Estimates, from a fitted model

Columns: ML-estimated band gap [eV]; ML-estimated formation enthalpy [eV per atom]; ML-estimated total thermal conductivity [W/mK]
Li2NiSe8Sn3 [Fd-3m] = 0.74 -0.63 0.8
LiErTe2 = 1.86 -1.44 1.5
SbTlGeSe4 = 1.32 -0.33 0.50
Mn(BiO3)2 = 1.26 -1.39 2.6
NaYb0.75Al0.25O2 = 4.17 -3.03 3.8
BaSrGeSe4 = 2.46 -1.53 0.8
Gd2Pd2S7 = 1.14 -1.24 3.8
Be0.9Hg0.1S = 3.29 -1.08 6.5
Bi4.8Sb1.2V3O16 = 2.24 -1.80 1.2
Na4ZnCd6Ge4Se17 = 2.24 -0.70 0.8
CsAlSe2 = 3.70 -1.40 1.0
KVSeO6 = 2.43 -1.69 2.1
RbNb3Ru0.16Te1.84O12 = 3.04 -2.23 1.4
BaBi0.4Sm0.6Te3 = 0.73 -1.35 0.54
orthorhombic Cu2BiVS6 [Cmc21, No. 36] = 0.99 -0.51 1.1
Pd0.92Pt0.08Se2 = 0.55 -0.29 7.9
HoH2Cl0.25Br0.75O2 = 5.57 -2.24 1.5
K4PbCl6 = 4.34 -1.92 0.69
Na2ZnFeF7 = 3.94 -2.77 2.6
Cd3Mo0.95O10Ru0.05Te2 = 3.69 -1.47 1.1
orthorhombic SrAlGeHO5 [P212121, No. 19] = 5.61 -2.63 2.6
orthorhombic GaB0.4Fe0.6O3 [Pna21, No. 33] = 2.67 -2.14 5.1
K6Ca2Zn3In4S14 = 3.12 -1.32 1.1
In8Se1.1O13.9 = 3.45 -1.74 3.7
CdAsAgS4 = 2.16 -0.31 0.79
ZnW0.93Mo0.07O4 = 3.53 -2.10 2.6
Si2C5Se6 = 2.62 0.23 3.7
MgAs2 = 1.58 -0.41 4.0
K3Ga3Ge7Te20 = 0.95 -0.38 0.64
LiHgP = 0.63 -0.39 2.6
monoclinic Mn0.06Nb2Co0.94O6 [C2/c, No. 15] = 2.39 -2.56 2.4
Fe2PrS12Sc5 = 1.01 -1.80 1.9